These calculated values have been blurred a little, so none is exact

approximate r²SCAN run on YF3 (space group Pnma), Al migration by the interstitial mechanism, orthorhombic, charge +1 finished: migration barrier (along [0 1 0]) = 1.19 eV
approximate HSE06 run on zinc-blende gallium monophosphide (space group F-43m, #216), W_{i} diffusion, net charge 0 (remark: If the spin changes on the way, to 2 unpaired electrons, the barrier in r2SCAN in the smaller cell could be as low as 2.00 eV; If the spin changes on the way, to 4 unpaired electrons, the barrier in r2SCAN could be as low as 1.76 eV; If the spin changes on the way, to 4 unpaired electrons, the barrier in HSE06 could be as low as 1.84 eV) finished: migration barrier (in all three dimensions) = 2.19 eV
approximate r²SCAN run on rock-salt titanium(III) nitride (space group Fm-3m, #225), F_{i} diffusion finished: migration barrier (in all three dimensions) = 0.91 eV
approximate r²SCAN run on wurtzite beryllium monoxide (space group P63mc, #186), F_{i} diffusion, singly positive (remark: At the highest saddle the closed shell isn't the lowest electronic state) finished: migration barrier (in all three dimensions) = 2.38 eV